Approximate values: calculated results with some random noise added.

Next is a Sb_Si-Cl_i pair in diamond cubic silicon, where approximate DFT-HSE06 puts the binding energy (positive if they attract) (between neutral defects) at about -0.17 eV.
The approximate HSE06 + spin-orbit coupling value of the electron barrier from the first layer into the second for the ZnS0.1875Se0.75Te0.0625/Zn0.375Cd0.625S0.9375Se0.0625 heterojunction on a (001) GaAs substrate is -0.52 eV.
Method: approximate DFT-HSE06; property: shift of the band offsets (In0.5Al0.5P less In0.5Ga0.5P); structure: As substituting for P at the In0.5Al0.5P/In0.5Ga0.5P(001) heterointerface (1.55×10¹⁴ atoms/cm²); value: about 0.03 eV.
Modelling a (10-11) grain boundary in Ru with O in hole 2 and O in hole 3 with approximate DFT-r2SCAN, one finds that the segregation energy per defect is about -1.98 eV.
